Estimates only: a machine-learned model predicted what each named method would give, and no value below is a calculation or measurement. Some random noise has been added.

For the Bi-on-Si substitution and substitutional Al on the Ge site on neighbouring sites in SiGe, ordered as zinc blende (the real alloy is random), we find the ML-estimated HSE06 binding energy (cost of moving the two defects far apart, all species neutral) to be 1.6 eV.
Modelling the Sn(100)/Ga-ended Ti2GaC(0001) (211 MAX structure) junction incorporating 1.3e15 atoms/cm² of Cr (remark: not checked against measurements) with ML-estimated r2SCAN, one finds that the relaxed film-substrate work of separation is about 2.6 J/m2.
ML-estimated r2SCAN puts the interface segregation energy (referenced to the dopant inside the semiconductor, negative if the best interface site attracts it) for an interstitial H atom at the buried interface of Fe3Si-covered Si(111) (remark: an idealized interface) at -1.3 eV.
At the ML-estimated r2SCAN level, the work of separation after relaxation for the Ni(001)-on-N-ended TaN(11-21) (ε-TaN structure) interface carrying B at 7.6 atoms per nm² (remark: not checked against measurements) is 2.5 J/m2.
Applied to Al-ended V2AlC(0001) (211 MAX structure) covered first with S impurities at 3.5e14 cm⁻² and then with TiN(001) (remark: not checked against measurements), ML-estimated r2SCAN gives the relaxed separation work (lower of the values for leaving the impurity on the film or on the substrate) as 0.2 J/m2.
Next is anatase TiO2 containing the Pt_i defect and a single Zr atom replacing Ti as nearest neighbours, where ML-estimated HSE06 puts the neutral-pair binding energy at about 0.81 eV.
Based on ML-estimated HSE06, the complex binding energy (sum of the two neutral formation energies minus that of the neutral pair) for a pair of adjacent defects in ZnO comprising an interstitial Co atom and substitutional Br on the O site is estimated at -0.5 eV.
Estimated interfacial segregation energy (energy at the preferred interface site, taking the semiconductor interior as zero) for the As_Si substitutional defect at the interface that Si(110) forms with LaIr2 (remark: an idealized interface) (ML-estimated r2SCAN): -0.7 eV.
The entry for ZnSe (F-43m) with an extra Mo atom between lattice sites sitting right next to a single Ag atom replacing Zn (remark: all defects neutral) records the ML-estimated HSE06 pairwise binding energy as about 2.93 eV.
For the C-on-Ge substitution paired with the Y-on-Si substitution at nearest-neighbour distance in SiGe (F-43m) (remark: all defects neutral), the binding energy expected from ML-estimated HSE06 is 1.7 eV.
